Q: What does ML-HSE06+SOC give for the In$_{x}$Ga$_{1-x}$As (x = 0.5)/Hg$_{0.125}$Zn$_{0.875}$S$_{0.875}$Se$_{0.125}$ interface grown on GaAs(110) (remark: this method failed a lab check)?
A: The electron barrier from the first layer into the second is 0.12 eV.